# Surrogate-model predictions for real and hypothetical materials (not first-principles results)

Compound; Space group; Method; Electrical resistivity at 300 K [uOhm cm]
cubic ZrY3N4; Pm-3m; ML-PBEsol; 15.8
cubic GaRhRuSc; F-43m; ML-PBEsol with spin–orbit coupling; 12.5
FeGa2Ge; P21/c; ML-r2SCAN; 97
tetragonal RuCrSrP2; I-4m2; ML-r2SCAN; 43.5
orthorhombic Ir2Mg2Ge; Immm; ML-r2SCAN; 14.7
rhombohedral dimolybdenum carbide (Mo2C); R-3m; ML-PBEsol; 12.6
cubic ZnFe2Si; F-43m; ML-PBEsol; 27.5
Sr2CuIrN2; Pmmm; ML-PBEsol with spin–orbit coupling; 6.5
orthorhombic Ni2ThP2C; I2_12_12_1; ML-PBEsol with spin–orbit coupling; 48
RbV24In2Re2Os6; P63mc; ML-PBEsol; 72
tetragonal In3La2Te2S4; P-4; ML-PBEsol with spin–orbit coupling; 136
monoclinic Pt3OsLa9N2; C2/m; ML-r2SCAN; 160